Machine-learning estimates, not calculations

When vanadium hopping between interstitial positions in bulk 2H-MoS$_{2}$ (P6$_{3}$/mmc) (singly positive) is calculated with ML-estimated r2SCAN, the migration barrier is 1.14 eV.

We ran estimated r2SCAN on the interstitial P atom in charge state -1 in ZnTe (F-43m) (zinc-blende) and found that its migration energy is 0.67 eV.

When O-site Cl with an adjacent O vacancy [+1] in TiO2 (anatase) is calculated with surrogate r2SCAN, the kinetic barrier to long-range diffusion is 2.74 eV.

When the Cl_O–V_O complex carrying total charge +1 in BeO (wurtzite) is calculated with ML-estimated HSE06, the migration enthalpy is 5.12 eV.

We ran estimated HSE06 on the Na_Ge-V_Ge pair with charge +1 in Ge (Fd-3m) (diamond-cubic) and found that its migration barrier is 1.66 eV.

When K migration by the interstitial mechanism in InP (F-43m) (zinc-blende, charge +1) is calculated with ML-r2SCAN, the migration barrier is 1.11 eV.

We ran ML-estimated r2SCAN on the 0 state of Cr_i in BN (P63/mmc) (hexagonal) and found that its diffusion barrier is 0.31 eV.

When Lu interstitial with charge +3 in rutile GeO2 is calculated with surrogate HSE06, the migration barrier is 1.69 eV.

We ran ML-estimated DFT-r2SCAN on vanadium migration by the interstitial mechanism in Ga2O3 (C2/m) (β-phase, charge +2) and found that its migration barrier is 0.82 eV.

We ran ML-estimated r2SCAN on Ta(i) [+2] in zinc-blende BAs and found that its energy barrier for diffusion (excluding formation) is 2.82 eV.

We ran ML-HSE06 on interstitially diffusing C in charge state -2 in rutile SnO2 and found that its migration barrier is 1.64 eV.

When the interstitial Hf atom in charge state 0 in rhombohedral YOF is calculated with ML-estimated r2SCAN, the rate-limiting migration barrier is 1.86 eV.

We ran estimated HSE06 on Ta in interstitial configuration [+3] in Al2O3 (corundum) and found that its long-range migration barrier is 3.48 eV.

We ran estimated r2SCAN on Pt on interstitial sites, q = +2 in LaAlO3 (R-3c) (rhombohedral) and found that its migration energy is 2.37 eV.

When Br atom at an interstitial site in the -1 charge state in ZnSe (F-43m) (zinc-blende) is calculated with surrogate HSE06, the migration barrier is 0.88 eV.

We ran ML-predicted r2SCAN on the +4 state of the interstitial Ti atom in litharge-type SnO and found that its migration barrier is 1.1 eV.